Neural-network predictions for materials that may not exist (not first-principles results)

* trigonal Sr5Bi2Se2S6 in P-3m1: ML-r²SCAN+rVV10 me* 0.32 m0
* C24H28Mn2 in P-1: ML-r²SCAN+rVV10 me* 7.6 m0
* monoclinic Ge3Mo2O12 in C2/c: ML-r²SCAN+rVV10 me* 2.35 m0
* rhombohedral ordered In1.5Ga0.5O3 in R-3: ML-r²SCAN+U me* 0.214 m0
* triclinic Sr2NiTaO6 in P-1: ML-r²SCAN+U me* 0.93 m0
* monoclinic La4N2TeSe2 in C2/m: ML-r²SCAN+rVV10 me* 0.90 m0
* C7H5O2Bi in P21: ML-r²SCAN+rVV10 me* 2.43 m0
* trigonal LaSc3Ag4Te6Se2 in P3m1: ML-r2SCAN me* 1.17 m0